- orthorhombic Ti<sub>4</sub>Mo<sub>3</sub>Ni (Pmmm): ML-r2SCAN meta-GGA shear modulus 42.4 GPa
- monoclinic In<sub>6</sub>Se<sub>7</sub> (P2<sub>1</sub>/m): ML-r2SCAN meta-GGA shear modulus 19.1 GPa
- MgHfNi6 (P4/mmm): ML-r2SCAN meta-GGA shear modulus 82 GPa
- orthorhombic MnIr<sub>4</sub>Al<sub>3</sub> (Pmmm): ML-r2SCAN meta-GGA shear modulus 130 GPa
- Ba2ZrAl2CdF16 (P212121): ML-r2SCAN meta-GGA shear modulus 27.3 GPa
- tetragonal ordered IrGa<sub>0.75</sub>Al<sub>0.25</sub> (P4/mmm): ML-r2SCAN meta-GGA shear modulus 79 GPa
- rhombohedral CaSc<sub>2</sub>Ni<sub>9</sub> (R-3m): ML-r2SCAN meta-GGA shear modulus 68 GPa
- orthorhombic AlSiCN (Pmn2<sub>1</sub>): ML-r2SCAN meta-GGA shear modulus 161 GPa